Rough figures, taken from calculations and perturbed at random

Formula & Space group & System & Method & Result \\
\hline
CuAu-I ordered InGaAs2 & P-4m2 & Sn on In's site next to a vacancy of As, an ordered alloy & approximate HSE06 & (2+/0) charge transition level above the VBM 0.44 eV \\
hafnon (HfSiO$_4$) & - & vacancy–fluorine defect pair ($\mathrm{Vac_{Hf}}$–$\mathrm{F_{O}}$) & approximate HSE06 & (-/3-) charge transition level above the VBM 1.83 eV \\